At the ML-r²SCAN level, PaKGeO5 (C2/c) shows a m_h* of 2.42 m_e.